Estimated by a model fitted to DFT

ML-estimated HSE06 gives Ni substituting for Ga and a single Be interstitial on neighbouring sites in α-GaN a binding energy, neutral complex from neutral partners of 3.77 eV.
ML-estimated HSE06 predicts that an interstitial N atom with one In atom in place of a host Hf atom as its nearest neighbour in monoclinic HfO2 (space group P21/c) has a charge-conserving binding energy for In_Hf(0) + N_i(+3) → In_Hf–N_i(+3) of 0.9 eV.
ML-HSE06 gives a complex of one In atom in place of a host Si atom and the Ge_C substitutional defect at nearest-neighbour separation in 4H-SiC a binding energy (positive if they attract) (Ge_C(0) + In_Si(0) → Ge_C–In_Si(0)) of 0.41 eV.